Task: estimate the ML model of the study of adsorption in HSE06 (starting from r2SCAN's structures) result for the (1 0 0) surface of SrIn2SnN4 (strontium indium tin nitride) (I-4).
Answer: H2O adsorption energy (HSE06) -1.1 eV